Machine-learning estimates, not calculations

crystal & functional & remark & result \\
\hline
LaZn(100) [Pm-3m]/SrNb4O6(001) [P4/mmm] interface & surrogate r²SCAN+rVV10 & - & separation work 2.3 J/m2 \\
Cu(111) on top of TiO2-terminated cubic perovskite-type BaTiO3(001) & surrogate r²SCAN+rVV10 & this method failed a lab check: a work of adhesion's change between two substrates & ideal work of separation (W_sep) 1.2 J/m2 \\
Pt2Ge(10-11) [P-62m]/RuSi(100) [P213] interface & surrogate r²SCAN+rVV10 & this method failed a lab check: work of separation & separation work 3.4 J/m2 \\
YP(100) [Fm-3m]/TiS2(0001) [P-3m1] interface & surrogate r²SCAN+rVV10 & this method failed a lab check: work of separation & separation work 0.7 J/m2 \\
PrHg(100) [Pm-3m]/Ca2Ge(001) [Pnma] interface & surrogate r²SCAN+rVV10 & this method failed a lab check: work of separation & separation work 1.4 J/m2 \\
Ti2GaN(0001) [P63/mmc]/ZrTe3(10-1) [P21/m] interface & surrogate r²SCAN+rVV10 & - & separation work 3 J/m2 \\
Nb3B4(101) [Immm]/PdCu3(110) [Pm-3m] interface & surrogate r²SCAN+rVV10 & - & separation work 4.2 J/m2 \\
Immm K2PtS2(001) on P42/nmc ZrO2(100) & surrogate r²SCAN+rVV10 & - & separation work 0.5 J/m2 \\
PtSn(10-11) [P63/mmc]/Sr2NI(0001) [R-3m] interface & surrogate r²SCAN+rVV10 & this method failed a lab check: work of separation & separation work 0.4 J/m2 \\
Pb(001) on top of W5Si3-type W5Si3(101) & surrogate r²SCAN+rVV10 & this method has passed no lab check, and failed one on pairs that react & ideal work of separation (W_sep) 1.9 J/m2 \\
Hf(0001) on top of Zr-terminated 211 MAX-type Zr2SnC(0001) & surrogate r²SCAN+rVV10 & this method has passed no lab check, and failed one on pairs that react & ideal work of separation (W_sep) 3.6 J/m2 \\
Ta2C(0001) [P-3m1]/InBi(102) [P4/nmm] interface & surrogate r²SCAN+rVV10 & - & separation work 2.4 J/m2 \\
TiW(100) [Fd-3m] [bcc (100)]/YCu5(10-10) [P6/mmm] interface & surrogate r²SCAN+rVV10 & - & separation work 3.4 J/m2 \\
TaAs2(20-1) [C2/m]/Ni3C(10-14) [R-3c] interface & surrogate r²SCAN+rVV10 & - & separation work 3.2 J/m2 \\
MgSb2O6(001) [P42/mnm]/CaO(100) [Fm-3m] interface & surrogate r²SCAN+rVV10 & - & separation work 1.8 J/m2 \\
AgMg(110) on ReO3(110) (rhenium trioxide structure) & surrogate r²SCAN+rVV10 & this method has passed no lab check, and failed one on pairs that react & ideal work of separation (W_sep) 1.6 J/m2 \\
Li(110) [Im-3m]/ZnS(110) [F-43m] interface & surrogate r²SCAN+rVV10 & this method failed a lab check: work of separation & separation work 1.2 J/m2 \\
NbAs2(10-1) [C2/m]/Ag(111) [Fm-3m] interface & surrogate r²SCAN+rVV10 & - & separation work 1.5 J/m2 \\
Fm-3m PtSn2(111) on Fd-3m LaNi2(111) & surrogate r²SCAN+rVV10 & - & separation work 1.9 J/m2 \\
Ce(001) on top of Si-terminated X1 oxyorthosilicate-type La2SiO5(010) & surrogate r²SCAN+rVV10 & this method failed a lab check: a work of adhesion's change between two substrates & ideal work of separation (W_sep) 1.1 J/m2 \\
ZrOS(100) [P213]/BN(100) [F-43m] interface & surrogate r²SCAN+rVV10 & - & separation work 2.2 J/m2 \\
Ga2Te5(121) [I4/m]/SrHCl(001) [P4/nmm] interface & surrogate r²SCAN+rVV10 & - & separation work 0.2 J/m2 \\
ScAl3(111) [Pm-3m]/PaIr3(111) [Pm-3m] interface & surrogate r²SCAN+rVV10 & - & separation work 4.3 J/m2 \\
Co2FeAl(110) [Fm-3m]/ScPt(111) [Pm-3m] interface & surrogate r²SCAN+rVV10 & - & separation work 3.3 J/m2 \\
PbTiO3(110) [Pm-3m]/Bi2GeTe4(0001) [R-3m] interface & surrogate r²SCAN+rVV10 & - & separation work 0.2 J/m2 \\
V3Sn(110) [Pm-3n]/K2PtS2(001) [Immm] interface & surrogate r²SCAN+rVV10 & this method failed a lab check: work of separation & separation work 1.2 J/m2 \\
CrO2(100) [P42/mnm]/Na(110) [Im-3m] interface & surrogate r²SCAN+rVV10 & - & separation work 2.3 J/m2 \\
SrO(100) [Fm-3m]/Y3TaO7(010) [C2221] interface & surrogate r²SCAN+rVV10 & - & separation work 0.9 J/m2 \\
Co2Si(100) [Pnma]/FeNi3(100) [Pm-3m] interface & surrogate r²SCAN+rVV10 & - & separation work 5.1 J/m2 \\
TaN(10-11) [P-6m2]/WP2(010) [Cmc21] interface & surrogate r²SCAN+rVV10 & - & separation work 2.9 J/m2 \\
Pm-3m LaPb3(110) on Fm-3m Cu(110) & surrogate r²SCAN+rVV10 & - & separation work 2.2 J/m2 \\
TiAl(101) [P4/mmm]/TaRu(101) [P4/mmm] interface & surrogate r²SCAN+rVV10 & - & separation work 4.2 J/m2 \\